Approximate values: calculated results with some random noise added.

Within the approximate r2SCAN+rVV10 approximation, the work of separation for InN(11-20) covered by TiAlN2(001) [rock salt (100)] (remark: this method failed a lab check: work of separation) takes the value 3.0 J/m².
Here the work of separation for ZrIr3(111) covered by SrPd2(111) is given by approximate r2SCAN+rVV10 as 3.35 J/m².
In the approximate r2SCAN+rVV10 description of SnO2(100) covered by HfS2(0001), the work of separation is about 0.4 J/m².
This section concerns AuSn(10-10) covered by TaN(10-10) (P-6m2), whose work of separation in approximate r2SCAN+rVV10 is 0.90 J/m².
The predicted work of separation for Cu2ZnGeSe4(001) covered by PrMg(100) (remark: this method failed a lab check: work of separation), using approximate r2SCAN+rVV10, is 3.21 J/m².
